- HoMg (110) [Pm-3m] deposited on InS (100) [Pnnm]: ML-r²SCAN+rVV10 (remark: this method failed a lab check) work of separation 2.43 J/m²
- Sr2Ca3Si2N6 (Cmc21), (110) surface: ML-r²SCAN ionization potential 2.47 eV
- SrMg2N2 (10-11) [P-3m1] deposited on CdS (110) [F-43m]: ML-r²SCAN+rVV10 (remark: this method failed a lab check) work of separation 0.77 J/m²
- Rh (111) on top of CeO2 (111) (fluorite structure): ML-r²SCAN+rVV10 with HSE06 band edges electron barrier 0.90 eV
- AlCs2F4 (I4/mmm): ML-HSE predicted band gap 1.93 eV
- La0.5Y0.5Al0.25Sc0.75O3/CaSn0.25Hf0.75O3 interface on a (001) KTaO3 substrate: an ML model of a dielectric-dependent hybrid + spin-orbit coupling (remark: this method failed a lab check) hole barrier from the first layer into the second 0.61 eV
- O2Te (P4/nmm), (001) facet: ML-r²SCAN+rVV10 surface energy 0.29 J/m2
- C30H44S4 (P-1): ML-r²SCAN+rVV10 shear modulus 5.2 GPa